Neural-network predictions for materials that may not exist.

1. ScMnTl3Br8 [C2/m, #12]: ML-HSE06 estimated E_gap 3.7 eV